Machine-learning estimates

## Li13H13S2N26 in C2
ML-HSE06 results
predicted band gap: 4.69 eV

## cubic YSe (100)/tetragonal MgAs4 (101)
ML-r²SCAN+rVV10 results
remark: this method failed a lab check
work of separation: 1.05 J/m²